A fitted model's guesses for materials that may not exist (not calculations).

With ML-r²SCAN+rVV10 with HSE06 band edges, we obtain for a hexagonal Ru(10-10) contact to tetragonal PtS(101) (remark: this method failed a lab check) an n-type Schottky barrier height of 0.8 eV.

With ML-r²SCAN+rVV10 with HSE06 band edges, we obtain for a TiSi2(001) [Fddd] contact to cubic LiI(100) (remark: this method failed a lab check) an n-type Schottky barrier height of 2.2 eV.

Calculations on Pm-3m FeCo(110) on P42/mnm MgF2(110), fit 3 with ML-r²SCAN+rVV10 with HSE06 band edges (remark: this method failed a lab check) yield an n-type Schottky barrier height of 3.0 eV.

Calculations on a cubic CuAu3(100) contact to TiO2(101) [I4_1/amd] with ML-r²SCAN+rVV10 with HSE06 band edges (remark: this method failed a lab check) yield an n-type Schottky barrier height of 0.2 eV.